Estimates from a network trained on simulations for materials that may not exist:

formula & method & high-frequency dielectric constant \\
\hline
6H hexagonal perovskite Ba$_{3}$Fe$_{2}$WO$_{9}$ & ML-r2SCAN and HSE06 & 4.74 \\